Surrogate-model predictions

LaAlO3 in R-3c, Pt migration by the interstitial mechanism, rhombohedral, charge 0
functional: ML-DFT-r2SCAN
migration barrier: 1.44 eV